Output of a DFT surrogate

TiZr4Cu (space group P4/mmm) by ML-DFT-r2SCAN (remark: probably metallic, and in good metals electrons carry most of the heat) -> minimal lattice thermal conductivity (k_min) 0.70 W/mK